Values estimated by a neural network for known or invented materials:

When the (0001) surface of Cu6PdSn (space group P-6m2, No. 187) is calculated with ML-DFT-r2SCAN, the surface formation energy is 1.24 J m-2.
When the (221) surface of Cu5InO4 (space group Pbcn) is calculated with ML-DFT-r2SCAN, the surface formation energy is 0.67 J m-2.